These calculated values have been blurred a little, so none is exact

Compound & Symmetry & System & Method & Reaction energy gain for Ta_Hf(-1) + H_i(-1) → Ta_Hf–H_i(-2) [eV] \\
\hline
HfO2 & Pca21 & Ta_Hf-H_i pair & approximate HSE06 & 0.61 \\